Estimated by a model fitted to DFT

crystal	space group	system	theory	result
α-Al2O3	R-3c	Ba on Al's site next to interstitial F	ML-estimated HSE06	binding energy of the complex (positive if bound) for Ba_Al (q = 0) + F_i (q = 0) ⇌ (Ba_Al-F_i) (q = 0) 1.4 eV
rutile SnO2	-	Ge–W defect pair (Ge_Sn–W_Sn)	estimated HSE06	binding energy of the complex (positive if bound) for Ge_Sn (q = 0) + W_Sn (q = +2) ⇌ (Ge_Sn-W_Sn) (q = +2) 0.14 eV
zinc-blende SiGe	F-43m	Be on Ge's site next to interstitial O, an ordered alloy	ML-predicted HSE06	binding energy of the complex (positive if bound) for Be_Ge (q = -2) + O_i (q = 0) + 2 h⁺ ⇌ (Be_Ge-O_i) (q = 0) 0.6 eV
2H-AlN	-	Ge–Sn defect pair (Ge_Al–Sn_Al)	surrogate HSE06	binding energy of the complex (positive if bound) for Fermi level at the valence band maximum -0.55 eV
zinc blende InP	-	Sc–N defect pair (Sc_In–N_i)	ML-estimated HSE06	binding energy of the complex (positive if bound) for Sc_In (q = 0) + N_i (q = -1) ⇌ (Sc_In-N_i) (q = -1) 0.45 eV
baddeleyite-type HfO2	-	Ag–B defect pair (Ag_Hf–B_Hf)	ML-estimated HSE06	binding energy of the complex (positive if bound) for neutral defects 1.41 eV
2H-WS2	P63/mmc	Mo on W's site next to Mo on W's site	surrogate HSE06	binding energy of the complex (positive if bound) for neutral defects -0.17 eV
GaSb-I	-	Y–Li defect pair (Y_Ga–Li_i)	surrogate HSE06	binding energy of the complex (positive if bound) for neutral defects 0.11 eV
wurtzite GaN	P63mc	P on N's site next to Y on Ga's site	estimated HSE06	binding energy of the complex (positive if bound) for P_N (q = +1) + Y_Ga (q = 0) + 3 h⁺ ⇌ (P_N-Y_Ga) (q = +4) 0.2 eV
2H-MoS2	-	F–Si defect pair (F_S–Si_Mo)	estimated HSE06	binding energy of the complex (positive if bound) for F_S (q = 0) + Si_Mo (q = -1) ⇌ (F_S-Si_Mo) (q = -1) 1.41 eV
tetragonal SrTiO3	-	Li–Sc defect pair (Li_Sr–Sc_Ti)	surrogate HSE06	binding energy of the complex (positive if bound) for neutral defects 0.32 eV
monoclinic ZrO2	P21/c	Mg on Zr's site next to a vacancy of Zr	ML-predicted HSE06	binding energy of the complex (positive if bound) for Mg_Zr (q = -2) + V_Zr (q = 0) ⇌ (Mg_Zr-V_Zr) (q = -2) 0.6 eV
hexagonal BN	-	zinc dopant on a boron site paired with an interstitial fluorine atom	ML-predicted HSE06	binding energy of the complex (positive if bound) for Zn_B (q = -1) + F_i (q = +1) ⇌ (Zn_B-F_i) (q = 0) 2.18 eV
α-quartz SiO2	P3221	C–Li defect pair (C_i–Li_i)	surrogate HSE06	binding energy of the complex (positive if bound) for C_i (q = +1) + Li_i (q = +1) ⇌ (C_i-Li_i) (q = +2) -0.87 eV
3C-SiC	F-43m	vacancy of Si next to interstitial Li	ML-estimated HSE06	binding energy of the complex (positive if bound) for Fermi level at the conduction band minimum 2.44 eV
ordered Hf0.5Zr0.5O2	Pc	Mg–O defect pair (Mg_Hf–O_Zr), ordered alloy phase	ML-estimated HSE06	binding energy of the complex (positive if bound) for Mg_Hf (q = -2) + O_Zr (q = -1) ⇌ (Mg_Hf-O_Zr) (q = -3) 0.3 eV
2H-WSe2	P63/mmc	La–vacancy defect pair (La_W–V_W)	surrogate HSE06	binding energy of the complex (positive if bound) for La_W (q = -1) + V_W (q = -1) ⇌ (La_W-V_W) (q = -2) 1.5 eV
diamond cubic Si	-	Pd–N defect pair (Pd_Si–N_i)	ML-estimated HSE06	binding energy of the complex (positive if bound) for Fermi level in the middle of the gap 1.4 eV
HfSiO4	I41/amd	Ni–Se defect pair (Ni_Si–Se_O)	ML-estimated HSE06	binding energy of the complex (positive if bound) for Ni_Si (q = +1) + Se_O (q = +2) ⇌ (Ni_Si-Se_O) (q = +3) 2.95 eV
wurtzite ZnO	-	Ga–Zn defect pair (Ga_Zn–Zn_i)	ML-estimated HSE06	binding energy of the complex (positive if bound) for Ga_Zn (q = +1) + Zn_i (q = +2) + 2 e⁻ ⇌ (Ga_Zn-Zn_i) (q = +1) -0.55 eV
diamond-cubic Ge	-	S–Na defect pair (S_Ge–Na_i)	ML-estimated HSE06	binding energy of the complex (positive if bound) for S_Ge (q = 0) + Na_i (q = +1) + 2 e⁻ ⇌ (S_Ge-Na_i) (q = -1) 0.68 eV
monoclinic Ga2O3	-	In-on-Ga substitution paired with interstitial vanadium	ML-estimated HSE06	binding energy of the complex (positive if bound) for In_Ga (q = 0) + vanadium_i (q = +1) ⇌ (In_Ga-vanadium_i) (q = +1) 0.09 eV
A-La2O3	-	N–Na defect pair (N_O–Na_i)	ML-predicted HSE06	binding energy of the complex (positive if bound) for neutral defects 3.09 eV
bixbyite In2O3	-	Ca–F defect pair (Ca_In–F_i)	ML-HSE06	binding energy of the complex (positive if bound) for Ca_In (q = -1) + F_i (q = -1) ⇌ (Ca_In-F_i) (q = -2) -0.02 eV
zinc blende ZnSe	F-43m	As–In defect pair (As_Zn–In_Zn)	ML-predicted HSE06	binding energy of the complex (positive if bound) for As_Zn (q = -1) + In_Zn (q = +1) ⇌ (As_Zn-In_Zn) (q = 0) 0.55 eV
C-type Y2O3	-	Hf–N defect pair (Hf_Y–N_i)	ML-HSE06	binding energy of the complex (positive if bound) for Hf_Y (q = +1) + N_i (q = -1) ⇌ (Hf_Y-N_i) (q = 0) 0.72 eV
diamond (C)	-	Sb–C defect pair (Sb_C–C_i)	ML-HSE06	binding energy of the complex (positive if bound) for Sb_C (q = +1) + C_i (q = -1) ⇌ (Sb_C-C_i) (q = 0) 3.81 eV
InGaZnO4	P2/m	Ag–Si defect pair (Ag_Ga–Si_In), ordered alloy phase	ML-predicted HSE06	binding energy of the complex (positive if bound) for neutral defects 2.89 eV
ZrSiO4	I41/amd	B–vacancy defect pair (B_Zr–V_O)	ML-predicted HSE06	binding energy of the complex (positive if bound) for Fermi level at the valence band maximum 0.95 eV
zinc blende GaAs	F-43m	Cl–Y defect pair (Cl_As–Y_Ga)	ML-estimated HSE06	binding energy of the complex (positive if bound) for neutral defects 0.62 eV